Estimates, from a fitted model

# ML-estimated optical refractive index; ML-estimated thermal conductivity [W/(m K)]; ML-estimated incompressibility [GPa]; ML-estimated Debye temperature Θ_D [kelvin]; ML-estimated average atomic volume [Å^3]
CCaHf₃Li₆O₁₂: 1.84 1.72 100 468 10.70
Ca3Si3Rh2O12: 1.97 5.8 160 641 10.97
Ba₆Dy₂Si₄S₁₇: 2.24 0.79 43 251 25.5
(NH₄)₂Cd₂(SeO₄)₃: 1.71 0.88 29 277 11.36
Mg₂.₅₅Zn₀.₄₅N₂: 2.26 6.5 120 649 12.22
CsZnPdF₅: 1.57 1.44 42 251 16.52
CsCu₂H₃Se₂O₁₀: 1.70 1.78 31 277 13.03
Eu₉Fe₂Ge₄HO₂₄: 2.07 3.46 140 383 12.61
CsSr(NH2)3: 1.68 1.72 23 268 13.09
LaBiO₃: 2.34 1.42 74 264 16.50
AgNdSe₂: 2.97 0.92 57 210 25.1
NiH12SeO10: 1.53 1.57 28 374 8.95
ZrMgF6: 1.36 5.9 54 438 15.60
Ta₂PbS₆ [P-31m, no. 162]: 3.43 1.85 47 203 22.0
Sr₀.₉Ba₀.₁Al₂Si₂O₈: 1.58 2.40 90 520 13.60
Ga₁.₀₁Cu₀.₉₅Se₂.₀₅: 2.91 5.5 68 264 21.8
(NH₄)₂PdBr₄ [P4/mmm, no. 123]: 1.88 1.60 14 190 14.83
Sc₀.₉₉Y₀.₀₁PO₄: 1.84 11.1 170 716 10.60
Cs₃SnF₇ [P4/mbm, no. 127]: 1.44 0.77 24 187 20.9
Dy₂BeB₈O₁₆ [P2₁/c, no. 14]: 1.70 4.36 140 639 9.75
Cs₃RhBr₆: 1.81 0.466 13 115 37.8
Sr3N2: 2.64 2.41 61 292 22.8
Sr₄C₅N₈: 1.71 5.6 56 285 16.79
MgFe₄O₇: 2.38 8.8 190 592 10.47
NaMnTeO₅: 1.97 3.42 90 423 12.12
Al₂Mg₃O₁₂Ti₃ [Ia-3d, no. 230]: 1.99 4.08 160 703 10.16
NiPb₃WO₈: 2.52 1.15 100 267 13.34
Ca₆Sc₂Fe₈As₂O₁₇: 2.23 2.49 110 452 12.73
NaZnP₂H₅O₉ [P-1, no. 2]: 1.55 1.22 41 415 10.13
CaBr2(H2S)2 [P21/c]: 1.84 1.24 15 196 19.54
Tl₂GeMoO₆: 2.07 1.41 33 215 16.86
Ca₃Al₂(SiS₄)₃: 2.22 1.84 57 388 21.2